monolayer antimonene on CoSi2(111); ML-r²SCAN+rVV10 with HSE06 band edges (remark: this method failed a lab check); Schottky barrier height for electrons 1.02 eV
Ru(0001)/Li2SiO3(100); ML-r²SCAN+rVV10 (remark: this method failed a lab check); interfacial work of separation 0.61 J/m2
CoAl(110)/α-cristobalite-structured SiO2(001); ML-r²SCAN+rVV10 with HSE06 band edges; Schottky barrier height for electrons 3.27 eV
Ni2Ba5 (221) (No. 15); ML-r2SCAN meta-GGA; E_vac − EF 2.27 eV
TaYO4 (No. 141), As_O defect; ML-r²SCAN with HSE06 band edges (remark: further charges may be stable); (0/1-) acceptor level above the valence band 3.45 eV
GaLu4Te3 (No. 65), Va_Te⁰ defect, Te-rich; ML-r²SCAN+rVV10; E_f 4.26 eV
NaLaTe2 (Fd-3m), (210) surface, from the bulk band edges; ML-r²SCAN+rVV10; ionization energy 5.03 eV
Al2Ge3O9 (No. 176), at 300 K; ML-r2SCAN meta-GGA; isotopically pure lattice thermal conductivity 7.2 W/(m K)